Crystal & Symmetry & System & Theory & Remark & Result \\
\hline
BaAg2SnSe3S & P1 & - & ML-r2SCAN+rVV10 & - & bulk elastic modulus 38 GPa \\
NiTiO3(0001) contacted by CuAl2(110) & - & - & ML-r2SCAN+rVV10 with HSE06 band edges & this method failed a lab check & Schottky barrier Φ_n 0.9 eV \\
a-SiO2/(In,W)O_x/a-HfO2 (In:W = 50:50 in the interlayer) & - & - & ML-DFT (r2SCAN) & a learned potential made the glass; this method failed a lab check; the HfO2 is largely crystalline & shift in threshold voltage -0.20 V \\
78.8SiO2·10.9Al2O3·10.3P2O5 glass & - & - & ML-r2SCAN+rVV10 & a learned potential made the glass & elastic modulus 67 GPa \\
GdAlFe2Ge2O8 & Cm & T = 300 K & ML-r2SCAN+U & - & lattice thermal conductivity κ_l in the absence of isotopic disorder 4 W/(m K) \\
In10Si41Te49 glass & - & - & ML-DFT (r2SCAN) & a learned potential made the glass & total dielectric constant (electronic + ionic) 14 \\
LaYbFe2S2 & P-3m1 & - & ML-hybrid DFT (HSE06) & - & predicted band gap 0.0 eV \\
Na6NiO4 & Cc & T = 300 K & ML-DFT (r2SCAN) & - & lattice thermal conductivity κ_l in the absence of isotopic disorder 1.8 W/(m K) \\
Ta5Ag2 & C2/c & (2 0 1) surface & ML-DFT (r2SCAN) & - & surface energy σ 2.2 J m⁻² \\
vanadium(V) bromide & P-1 & - & ML-r2SCAN+rVV10 & - & m_e* 2.7 m₀ \\
Mo2GaC(10-12) on Nb2B3(010) & - & - & ML-r2SCAN+rVV10 & this method failed a lab check & work of separation per unit area 4.5 J m⁻² \\
ZnHPTeO6 & P21 & Se on P's site & ML-hybrid DFT (HSE06) & further charges may be stable & (+1/0) charge transition level above the VBM 2.7 eV \\
CsLiGaF5 & C2/c & - & ML-hybrid DFT (HSE06) & - & predicted band gap 8.3 eV \\
Y3AlBr3 & C2/m & - & ML-r2SCAN+rVV10 & - & formation energy per atom -1.4 eV per atom \\
Ca3BiN(100) on a Zr3GeO8(001) substrate & - & - & ML-r2SCAN+rVV10 with HSE06 band edges & - & valence band lineup (film measured from the substrate) 4.7 eV \\
Yb on GaN(10-10) & - & - & ML-DFT (r2SCAN) & - & interface energy -0.5 J m⁻² \\